Surrogate-model predictions

* α-MoGe2(001)/cubic SiC2N4(110) interface: estimated r2SCAN+rVV10 (remark: this method failed a lab check: work of separation) work of separation 0.8 J/m²
* Fm-3m GeTe(110) on Fm-3m SrS(100): estimated r2SCAN+rVV10 work of separation 0.4 J/m²
* tetragonal Co2B(211)/tetragonal CuGaSe2(110) interface: estimated r2SCAN+rVV10 (remark: this method failed a lab check: work of separation) work of separation 1.8 J/m²
* P63/mmc Ti2AlC(0001) on P21/c Ca3WO6(010): estimated r2SCAN+rVV10 (remark: this method failed a lab check: work of separation) work of separation 3 J/m²
* tetragonal NbP(103)/tetragonal WB(001) interface: estimated r2SCAN+rVV10 work of separation 2.7 J/m²
* C15 PrMg2(100)/antiperovskite Ti3AlN(100) interface: estimated r2SCAN+rVV10 work of separation 2.1 J/m²
* tetragonal Ga2Te5(121)/monoclinic HgCdO2(11-1) interface: estimated r2SCAN+rVV10 work of separation 0.6 J/m²
* Ni(001) on TiAl-ended Ti3AlN(111) (antiperovskite structure): estimated r2SCAN+rVV10 (remark: this method has passed no lab check, and failed one on pairs that react) work of separation 5.1 J/m²
* I4/mmm MoSi2(001) on P-6m2 TaN(10-10): estimated r2SCAN+rVV10 work of separation 1.9 J/m²
* cubic YPt3(100)/cubic LaPd3(110) interface: estimated r2SCAN+rVV10 work of separation 3.5 J/m²
* hexagonal V2AlC(0001)/pyrite-type PdAs2(111) interface: estimated r2SCAN+rVV10 work of separation 3.8 J/m²
* I4/mcm Nb5Ge3(110) on P42/mnm CoF2(100): estimated r2SCAN+rVV10 (remark: this method failed a lab check: work of separation) work of separation 2 J/m²
* Chevrel-phase Mo3Te4(10-11)/cubic ScB12(110) interface: estimated r2SCAN+rVV10 work of separation 1.4 J/m²
* fcc Au(110)/cubic PbTiO3(100) interface: estimated r2SCAN+rVV10 (remark: this method failed a lab check: work of separation) work of separation 0.9 J/m²
* tetragonal Nb5Si3(101)/layered LiNbO2(0001) interface: estimated r2SCAN+rVV10 (remark: this method failed a lab check: work of separation) work of separation 1.3 J/m²
* Pt3Sn(111)/V-terminated SrVO3(001) interface: estimated r2SCAN+rVV10 (remark: this method has passed no lab check, and failed one on pairs that react) work of separation 1.2 J/m²
* hexagonal Ni3N(10-11)/cubic BaZrO3(100) interface: estimated r2SCAN+rVV10 (remark: this method failed a lab check: work of separation) work of separation 2.4 J/m²
* cubic Ta3Al2C(110)/tetragonal TiAl(101) interface: estimated r2SCAN+rVV10 work of separation 3.8 J/m²
* Pm-3m HfIr3(100) on Pm-3m PrCd(110): estimated r2SCAN+rVV10 work of separation 4.1 J/m²
* cubic CoSi(110)/TaN(10-10) [P-6m2] interface: estimated r2SCAN+rVV10 work of separation 1.7 J/m²
* body-centered tetragonal In(101)/monoclinic AlGa3N4(010) [wurtzite (11-20)] interface: estimated r2SCAN+rVV10 (remark: this method failed a lab check: work of separation) work of separation 1.1 J/m²
* hexagonal Co(10-10)/cubic ScPd3(100) interface: estimated r2SCAN+rVV10 work of separation 3.6 J/m²
* orthorhombic SrCaSn(100)/tetragonal InGaSb2(100) [zincblende (110)] interface: estimated r2SCAN+rVV10 work of separation 1 J/m²
* hexagonal Ru(0001)/cubic AlAs(111)A interface: estimated r2SCAN+rVV10 (remark: this method failed a lab check: work of separation) work of separation 2.5 J/m²